Surrogate-model predictions

θ-Al2O3, Mg_Al substitutional defect with a single Mo atom replacing Al as its nearest neighbour
functional: ML-predicted HSE06
neutral-state association energy: 3.76 eV

silicon, Sc-on-Si substitution adjacent to C at an interstitial site
functional: ML-HSE06
pair binding energy for a Fermi level at the valence band's top: 1.42 eV

hexagonal GaN, complex of a chlorine atom occupying a nitrogen site and zirconium in place of one gallium atom
functional: ML-predicted HSE06
neutral-state association energy: 0.24 eV

zinc-blende SiGe, P-on-Si substitution in the first coordination shell of substitutional Ca on the Si site, an ordered alloy
functional: surrogate HSE06
binding energy of the pair in charge state +1: 0.31 eV

bixbyite In2O3 (Ia-3), single B atom replacing In and one As atom in place of a host O atom on neighbouring sites
functional: surrogate HSE06
binding energy (positive if they attract) (As_O(+5) + B_In(0) → As_O–B_In(+5)): 2.38 eV

fluorite CaF2, single Y atom replacing Ca next to N at a site normally held by F
functional: ML-estimated HSE06
neutral binding energy: 6.23 eV

monoclinic HfO2 (P21/c), Ca on Hf's site next to interstitial Be
functional: ML-predicted HSE06
binding energy evaluated at the host's own trapped hole's level: 0.34 eV

sphalerite ZnSe, F on Se's site next to Sb on Zn's site
functional: surrogate HSE06
reaction energy gain for F_Se(+1) + Sb_Zn(-1) + e⁻ → F_Se–Sb_Zn(-1): 1.44 eV

rutile TiO2 (P42/mnm), Al on the Ti site next to Cl replacing an O atom
functional: estimated HSE06
binding energy with pair and constituents neutral: 3.43 eV

diamond (C), Cl on C's site next to P on C's site
functional: ML-predicted HSE06
complex binding energy with E_F at mid-gap: -0.65 eV

α-quartz GeO2 (P3121), Mg_Ge substitution beside a Cl_O substitution
functional: estimated HSE06
binding energy in the neutral charge state: 4.68 eV

InGaZnO4 (P2/m), Sr-on-In substitution directly beside a vacancy on the Ga sublattice, an ordered alloy
functional: surrogate HSE06
binding energy for Sr_In(-1) + v_Ga(-2) → Sr_In–v_Ga(-3): -0.27 eV

hafnon (HfSiO4), Nb on Si's site next to Zr on Si's site
functional: ML-predicted HSE06
complex binding energy with E_F at the valence band's top: -0.06 eV

wurtzite ZnO (P63mc), F_i-Li_i pair
functional: ML-estimated HSE06
reaction energy gain for F_i(-1) + Li_i(+1) → F_i–Li_i(0): 0.84 eV

alpha-quartz SiO2, C interstitial in the first coordination shell of Hf occupying one Si site
functional: surrogate HSE06
binding energy with the Fermi level at the conduction band's bottom: 1.36 eV

zinc-blende InP, B_In-C_i pair
functional: ML-HSE06
binding energy (positive if they attract) (B_In(0) + C_i(+2) → B_In–C_i(+2)): 1.31 eV

2H-MoS2, B atom occupying a Mo site next to interstitial Co
functional: surrogate HSE06
binding energy associated with B_Mo(-3) + Co_i(+1) → B_Mo–Co_i(-2): 1.82 eV

tetragonal SrTiO3, Na_Sr substitutional defect directly beside Lu occupying one Ti site
functional: estimated HSE06
binding energy evaluated at the host's own trapped hole's level: 0.11 eV

β-Si3N4 (P63/m), Te on N's site next to interstitial C
functional: ML-HSE06
binding energy (positive if they attract) (between neutral defects): 2.95 eV

wurtzite AlN, substitutional Sc on the Al sublattice beside As on the N site
functional: ML-HSE06
charge-conserving binding energy for As_N(+3) + Sc_Al(0) + h⁺ → As_N–Sc_Al(+4): 0.66 eV

bixbyite Y2O3, one Na atom in place of a host Y atom with interstitial C as its nearest neighbour
functional: surrogate HSE06
fixed-charge binding energy (q = -2): 0.53 eV

zinc-blende GaP, interstitial Li atom with the F_P substitutional defect as its nearest neighbour
functional: ML-HSE06
neutral-state association energy: 1.28 eV

2H-WS2 (P63/mmc), 1NN complex of substitutional Ti on the W site with the K-on-W substitution
functional: ML-predicted HSE06
binding energy evaluated at the valence band's top: 1.28 eV

ZrSiO4 (I41/amd), H_i defect adjacent to a single Y atom replacing Si
functional: surrogate HSE06
stabilization energy of the pair in Y_Si(+1) + H_i(+1) → Y_Si–H_i(+2): 0.43 eV

MgO (Fm-3m), F at a site normally held by O adjacent to a single Ag atom replacing Mg
functional: ML-estimated HSE06
binding energy (positive if they attract) (between neutral defects): 5.07 eV

HfZrO4 (Pc), In on the Zr site beside As replacing an O atom, an ordered alloy
functional: ML-HSE06
binding energy (positive if they attract) (As_O(+3) + In_Zr(-1) → As_O–In_Zr(+2)): 1.09 eV

Ge-I, 1NN complex of Al on the Ge sublattice with Ti on the Ge sublattice
functional: ML-predicted HSE06
complex binding energy with E_F at the conduction band's bottom: -0.1 eV

2H-WSe2, complex of interstitial C and the K interstitial at nearest-neighbour separation
functional: surrogate HSE06
binding energy (positive if they attract) (C_i(0) + K_i(+1) → C_i–K_i(+1)): 0.45 eV

wurtzite BeO, F_O-W_Be pair
functional: estimated HSE06
stabilization energy of the pair in F_O(+1) + W_Be(+2) → F_O–W_Be(+3): -1.36 eV

alpha-SnO (P4/nmm), Ti replacing a Sn atom beside substitutional Ga on the Sn sublattice
functional: ML-HSE06
binding energy (positive if they attract) (between neutral defects): 0 eV

CuAu-I ordered InGaAs2 (P-4m2), complex of an In_As substitution and an extra, interstitial nitrogen atom, an ordered alloy
functional: surrogate HSE06
binding energy (positive if they attract) (In_As(-1) + N_i(0) → In_As–N_i(-1)): 1.04 eV

rutile SnO2 (P42/mnm), Si on Sn's site next to Ta on Sn's site
functional: ML-HSE06
reaction energy gain for Si_Sn(0) + Ta_Sn(+1) → Si_Sn–Ta_Sn(+1): 0.21 eV